Predictions of a model fitted to DFT for known or invented materials (not calculations):

We ran ML-r2SCAN+rVV10 on rhombohedral PdCoO2(0001)/monoclinic Cu2SiSe3(010) (remark: this method failed a lab check) and found that its work of separation is 3.03 J/m².
We ran ML-r2SCAN+rVV10 on BOF (P1) (at 300 K) and found that its isotopically pure lattice thermal conductivity is 4.1 W/(m K).
We ran ML-DFT-r2SCAN on SnZrCa2Si2O10 (I-4m2) and found that its electronic permittivity is 3.35.
We ran ML-r2SCAN+rVV10 with HSE06 band edges on orthorhombic Mg2SiO4(100) grown on hexagonal BN(0001) and found that its valence offset (film less substrate) is 0.35 eV.
We ran ML-DFT-HSE06 on a Li_{Cd} center in CdCu2GeTeSe3 (Cm) (remark: further charges may be stable) and found that its transition level above valence band (0/-1) is 0.04 eV.
When rock-salt LuN(100) grown on tetragonal LaOF(100) is calculated with ML-r2SCAN+rVV10 with HSE06 band edges, the valence offset (film less substrate) is 3.00 eV.
We ran ML-DFT-r2SCAN on a Va_{P}[0] center in calcium zinc phosphide (Ca3Zn4P4) (Immm) (P-rich) and found that its formation energy is 2.52 eV.
When hafnium titanium oxide (Hf2TiO6) (P4_2/nmc) is calculated with ML-DFT-HSE06, the electronic permittivity is 4.78.
When lead zirconium niobium oxide (Pb15Zr16NbO48) (P1) is calculated with ML-DFT-r2SCAN, the predicted band gap is 0.66 eV.
We ran ML-r2SCAN on a learned potential's paths on migration of the cobalt vacancy in CoRu intermetallic (Pmma) (path: the easiest) and found that its migration barrier is 1.51 eV.
When titanium vanadium bismuth phosphide (Ti4V8BiP7) (R-3m) is calculated with ML-r2SCAN, quasi-harmonic to first order, the mean linear thermal expansion at 300 K by r2SCAN is 8.7 10⁻⁶/K.
When nickel zirconium tungsten nitride (NiZrWN4) (Imma) is calculated with ML-r2SCAN and HSE06, the static dielectric constant is 31.0.
We ran ML-r2SCAN+U on the Cr–Ti antisite pair in CrTi2O10P2 (P2_1/c) (charge: 0) and found that its energy to exchange two nearby atoms is 1.01 eV.
We ran ML-RPBE on a (114) slab of HfAl3 intermetallic (I4/mmm) and found that its adsorption energy of O by RPBE is -1.86 eV.
We ran ML-r2SCAN+rVV10 on CsBa2Sr2Bi3Au3 (P21/m) and found that its bulk modulus is 30.2 GPa.
When GaAs0.375Sb0.625/In0.25Al0.5Ga0.25As0.0625P0.9375 on GaAs(001) is calculated with ML-HSE06 with spin–orbit coupling (remark: this method failed a lab check), the electron barrier from the first layer into the second is -0.14 eV.
When hafnium zinc nitride (Hf2ZnN) (P4/mmm) is calculated with ML-DFT-r2SCAN, the formation energy is -0.99 eV/atom.
We ran ML-DFT-r2SCAN on lanthanum magnesium nitride (La2Mg3N4) (C2/c) and found that its predicted band gap is 1.83 eV.
We ran ML-HSE06 on a learned potential's paths on migration of the oxygen vacancy in bismuth oxide (Bi2O3) (Pnma) (ion charge: -2, path: the easiest) and found that its migration barrier is 0.42 eV.
We ran ML-DFT-r2SCAN on a neutral Cu vacancy in Hf5CuAl3 (I4mm) (Cu-rich) and found that its formation energy is 1.19 eV.
We ran ML-r2SCAN+U on cobalt nickel hydride (Co3Ni3H8) (Fd-3m) and found that its plasma frequency is 3.12 eV.
When hexagonal AlN(10-10) contacted by fcc Au(100) is calculated with ML-r2SCAN+rVV10 with HSE06 band edges (remark: this method failed a lab check), the electron barrier is 3.39 eV.
When amorphous SiO2/HfO2 with an oxide layer of 75% Ba and 25% Li is calculated with ML-DFT-r2SCAN (remark: a learned potential made the glass; this method failed a lab check; the HfO2 is largely crystalline), the threshold shift is -1.304 V.
We ran ML-DFT-HSE06 on Mn on Ge's site in GeSiS4 (I-4) (remark: further charges may be stable) and found that its transition level above valence band (+1/0) is 0.32 eV.